Q: What does ML-r2SCAN meta-GGA give for the a-SiO₂/a-HfO₂ interface with Mg–Te oxide interlayer (cation ratio 50:50) (remark: a learned potential made the glass; this method failed a lab check; the HfO2 is largely crystalline)?
A: The ΔV_th is -0.524 V.

Task: estimate the ML-DD-RSH-CAM result for interstitial H in CdZnO2 (Pna21) (remark: further charges may be stable).
Answer: (0/+1) charge transition level above the VBM 2.46 eV